Machine-learning estimates, not calculations

CsCl-type HoHg(100)/tetragonal PbClF(001)
functional: estimated r2SCAN+rVV10
remark: this method failed a lab check: work of separation
W_sep: 1.64 J/m²

I4/m Ga2Te5(101) on P-3m1 Sm2O2Se(01-11)
functional: estimated r2SCAN+rVV10
W_sep: 0.37 J/m²

hexagonal LaZn5(0001)/hexagonal Na3Sb(10-10)
functional: estimated r2SCAN+rVV10
remark: this method failed a lab check: work of separation
W_sep: 1.08 J/m²

orthorhombic NiGe(101)/hexagonal Tm(10-10)
functional: estimated r2SCAN+rVV10
W_sep: 3.87 J/m²

half-Heusler LiAlGe(110)/cubic NaBr(100)
functional: estimated r2SCAN+rVV10
W_sep: 0.43 J/m²

cubic HoTe(100)/orthorhombic CrB(010)
functional: estimated r2SCAN+rVV10
W_sep: 2.4 J/m²

cubic Fe(110)/cubic NaBr(110)
functional: estimated r2SCAN+rVV10
remark: this method failed a lab check: work of separation
W_sep: 0.58 J/m²

cubic Ir(100)/hcp Lu(0001)
functional: estimated r2SCAN+rVV10
W_sep: 5.74 J/m²

monoclinic TaSb2(20-1)/tetragonal Mo5Si3(101)
functional: estimated r2SCAN+rVV10
W_sep: 2.37 J/m²

cubic AcH2(111)/L21 Co2FeAl(110)
functional: estimated r2SCAN+rVV10
W_sep: 2.1 J/m²

L12 CuAu3(110)/half-Heusler NbFeSb(110)
functional: estimated r2SCAN+rVV10
remark: this method failed a lab check: work of separation
W_sep: 2.84 J/m²

TiSi2-type RuAl2(001)/triclinic Fe3Al2Si3(001)
functional: estimated r2SCAN+rVV10
W_sep: 3.25 J/m²

Ca(111) on CaMoO4(001) (scheelite structure)
functional: estimated r2SCAN+rVV10
remark: this method failed a lab check: a work of adhesion's change between two substrates
W_sep: 1.25 J/m²

Fm-3m TaC(100) on F-43m InP(110)
functional: estimated r2SCAN+rVV10
remark: this method failed a lab check: work of separation
W_sep: 0.87 J/m²

P42/mnm MoO2(100) on Cmcm Hf3AlN(001)
functional: estimated r2SCAN+rVV10
W_sep: 3.2 J/m²

L12 ScRh3(111)/orthorhombic InVO4(010)
functional: estimated r2SCAN+rVV10
remark: this method failed a lab check: work of separation
W_sep: 2.06 J/m²